Rough figures, taken from calculations and perturbed at random

Compound & Space group & Case & Theory & Remark & Result \\
\hline
Si & Fd-3m & mobile interstitial Co [0], diamond-cubic, unpaired electrons: 1 & approximate r2SCAN & - & energy barrier for diffusion (excluding formation) (in all three dimensions) 0.6 eV \\
zinc-blende GaAs & - & +2 state of Mn atom at an interstitial site, unpaired electrons: 5 & approximate r2SCAN & - & hopping barrier for long-range diffusion (in all three dimensions) 1.25 eV \\
GeO2 & P3121 & interstitial N atom carrying total charge +3, α-quartz & approximate r2SCAN & - & migration enthalpy (along [0 0 1]) 1.35 eV \\
β-Ga2O3 & - & F on the O site paired with a O vacancy with charge +1 & approximate HSE06 & - & activation energy for migration (along [0 1 0]) 3.2 eV \\
Al2O3 & C2/m & F_O-V_O pair in the +3 charge state, θ-phase & approximate HSE06 & The guest and the vacancy have formal charges of one sign, so they may repel, and be kept together only by the definition & migration barrier (along [0 1 0]) 1.83 eV \\
GaP & F-43m & Zr_i [+1], zinc-blende, unpaired electrons: 3 & approximate r2SCAN & If the spin changes on the way, to 1 unpaired electrons, the barrier in r2SCAN could be as low as 1.49 eV; If the spin changes on the way, to 1 unpaired electrons, the barrier in HSE06 could be as low as 1.59 eV & migration energy (in all three dimensions) 2.69 eV \\
SrTiO3 & - & interstitial B atom [+3], tetragonal & approximate HSE06 & - & rate-limiting migration barrier (in all three dimensions) 1.77 eV \\
CaF2 & Fm-3m & In_Ca with a neighbouring V_Ca carrying total charge -1, fluorite-type & approximate r2SCAN & - & energy barrier for diffusion (excluding formation) (in all three dimensions) 2.33 eV \\